{"formula": "InSb–In0.375Al0.125Ga0.5As heterointerface, strained to GaAs (110)", "xc": "ML-HSE06 + spin-orbit coupling", "remark": "this method failed a lab check", "VBO (InSb − In0.375Al0.125Ga0.5As) [eV]": 1.4}
{"formula": "In0.4375Al0.5625As/In0.875Al0.125As0.625P0.375 on GaAs(001)", "xc": "ML-HSE06 + spin-orbit coupling", "remark": "this method failed a lab check", "VBO (In0.4375Al0.5625As − In0.875Al0.125As0.625P0.375) [eV]": -0.2}
{"formula": "Ge0.9375Si0.0625–GaSb0.6875As0.3125 heterointerface, strained to In0.875Al0.125As (001)", "xc": "ML-HSE06 + spin-orbit coupling", "remark": "this method failed a lab check", "VBO (Si0.0625Ge0.9375 − GaAs0.3125Sb0.6875) [eV]": 0.3}
{"formula": "In0.125Al0.3125Ga0.5625N–In0.0625Al0.375Ga0.5625N heterointerface, strained to GaN (0001)", "xc": "ML-HSE06 + spin-orbit coupling", "remark": "this method failed a lab check", "VBO (In0.125Al0.3125Ga0.5625N − In0.0625Al0.375Ga0.5625N) [eV]": 0.1}
{"formula": "Al0.0625In0.9375As–ZnTe0.625Se0.375 heterointerface, strained to GaSb (110)", "xc": "ML-HSE06 + spin-orbit coupling", "remark": "this method failed a lab check", "VBO (In0.9375Al0.0625As − ZnSe0.375Te0.625) [eV]": 0.2}
{"formula": "In0.9375Ga0.0625As/In0.5Al0.4375Ga0.0625As0.875Sb0.125 on GaAs(110)", "xc": "ML-HSE06 + spin-orbit coupling", "remark": "this method failed a lab check", "VBO (In0.9375Ga0.0625As − In0.5Al0.4375Ga0.0625As0.875Sb0.125) [eV]": 0.2}
{"formula": "Ge0.875Sn0.125/CdS on GaAs(001)", "xc": "ML-HSE06 + spin-orbit coupling", "remark": "this method failed a lab check", "VBO (Ge0.875Sn0.125 − CdS) [eV]": 2.0}
{"formula": "Ga0.375In0.625As–GaP0.25As0.75 heterointerface, strained to GaAs (001)", "xc": "ML-HSE06 + spin-orbit coupling", "remark": "this method failed a lab check", "VBO (In0.625Ga0.375As − GaAs0.75P0.25) [eV]": 0.3}